cubic C1 F4 [I-43m, No. 217], (110) facet; ML-r2SCAN+rVV10; ionization energy: 10.14 eV
Na2ZrAs2 [Ibam], (010) surface; ML-r2SCAN; ionization energy: 3.64 eV
Na2RuBrCl5 [Fmm2]; ML-r2SCAN+rVV10; electron effective mass: 9.2 electron masses
monoclinic Sc3 Sr1 Te6 [C2/m, No. 12]; ML-optB86b-vdW; estimated band gap: 0.00 eV
β-Ga2O3(100)/Ti3Rh5 interface; ML-r2SCAN with HSE06 band edges (remark: this method failed a lab check); electron barrier: 0.39 eV
K3As(0001) (P6_3/mmc)/NiTiO3(0001) (R-3) heterostructure; ML-r2SCAN+rVV10 with HSE06 band edges; valence offset (film less substrate): 2.54 eV
monoclinic H17 Mo1 O3 Te17 [P2_1/m, No. 11]; ML-HSE06; estimated band gap: 0.96 eV
interface of In0.625Al0.375As0.9375Sb0.0625 with Al0.1875In0.8125As, strained to GaSb (001); ML-HSE06 + spin-orbit coupling (remark: this method failed a lab check); hole barrier from the first layer into the second: 0.03 eV
GdSb(100) (Fm-3m)/PtO2(100) (Pnnm) stack; ML-r2SCAN+rVV10 (remark: this method failed a lab check); work of separation: 2.95 J/m²
monoclinic Hf1 Se4 Zr2 [C2/m, No. 12], (201) facet; ML-RPBE; adsorption energy of H by RPBE: -0.31 eV
a-Rb–Ge–Si–As (41 at.% Rb, 20 at.% Ge, 9 at.% Si and 30 at.% As); ML-r2SCAN+D3 (remark: a learned potential made the glass); estimated gap without tail states: 1.76 eV
amorphous Si66Ti26Y8 oxide; ML-r2SCAN (remark: a learned potential made the glass); static dielectric constant: 7.11
Au2AgGa [Pnma]; ML-r2SCAN; plasma frequency: 5.48 eV
monoclinic Al35 As18 P18 Ti1 [Pm, No. 6]; ML-r2SCAN; shear modulus: 45.3 GPa
rhombohedral La4 N4 Na1 [R-3m, No. 166]; ML-r2SCAN; estimated band gap: 0.00 eV
orthorhombic Au4 Ca2 F1 Sb2 Sn3 [Cmmm, No. 65]; ML-r2SCAN; estimated band gap: 0.00 eV
Ag3Zn [C2/m]; ML-r2SCAN; plasma frequency: 8.45 eV
monoclinic As4 Ba2 Sr3 [P2_1/c, No. 14], scandium atom occupying an arsenic lattice site (Sc_As), at the chemical potential limit most favorable to the defect; ML-r2SCAN+rVV10 with HSE06 band edges (remark: further charges may be stable); formation energy with Fermi level in mid gap: 2.76 eV
a-SiAlYON (23.3 at.% Si, 14.4 at.% Al, 2.4 at.% Y, 35.9 at.% O and 23.9 at.% N); ML-r2SCAN (remark: a learned potential made the glass); estimated gap with tail states: 3.45 eV
hexagonal Ba1 Bi1 Fe1 [P-6m2, No. 187], (0001) facet; ML-r2SCAN; work function: 1.65 eV
orthorhombic Ga1 In1 O5 Sr2 [Cmc2_1, No. 36]; ML-r2SCAN; electron effective mass: 0.34 electron masses
orthorhombic Mn11 Na8 [Pnma, No. 62], (001) facet; ML-RPBE; adsorption energy of S by RPBE: -2.07 eV
amorphous lead zinc oxide (Pb0.61Zn0.39O); ML-r2SCAN+rVV10 (remark: a learned potential made the glass); density: 7.57 g/cm³
a-SiSrON (25.1 at.% Si, 16.7 at.% Sr, 40.7 at.% O and 17.5 at.% N); an ML model of a learned potential; density: 3.50 g/cm³
TmAs [Fm-3m], (100) surface; ML-r2SCAN; work function: 4.09 eV
crystalline W3AlC4–a-HfO2 interface, with 7 interfacial O atoms per nm²; ML-r2SCAN (remark: a learned potential made the glass; this method failed a lab check); effective work function: 4.15 eV
orthorhombic Ta1 Ti5 [Amm2, No. 38]; ML-r2SCAN; bulk modulus: 123 GPa
rhombohedral Cr3 Ga1 Mg2 S8 [R-3m, No. 166]; ML-HSE06 with spin-orbit coupling where it matters, averaged at 300 K, over all directions; mean hole mass in HSE06: 2.51 mₑ
interface of InP0.375As0.625 with Al0.625In0.375As, strained to In0.25Al0.75As (001); ML-HSE06 + spin-orbit coupling (remark: this method failed a lab check); electron barrier from the first layer into the second: 0.74 eV
Y4Ti3O12 [P4bm]; ML-r2SCAN; electronic permittivity: 4.78
ZrVSi on GaN(10-10); ML-r2SCAN with HSE06 band edges (remark: this method failed a lab check); electron barrier: 0.85 eV
Al3FeO6 [P1], neutral O vacancy, O-rich; ML-r2SCAN; formation energy: 4.88 eV